Machine-learning estimates, not calculations

Compound  Method  Remark  Work of separation [J m⁻²]
Sc(0001) on ZrO2(−111) (baddeleyite structure)  estimated r2SCAN+rVV10  this method failed a lab check: a work of adhesion's change between two substrates  2.32
TaC(100) (Fm-3m)/K2PdCl4(001) (P4/mmm) interface  estimated r2SCAN+rVV10  this method failed a lab check: work of separation  0.3
La(0001) (P63/mmc)/Nb2O5(001) (C2/c) interface  estimated r2SCAN+rVV10  this method failed a lab check: work of separation  2.41
TiAl(101) (P4/mmm)/CuTe(001) (Pmmn) interface  estimated r2SCAN+rVV10  -  1.34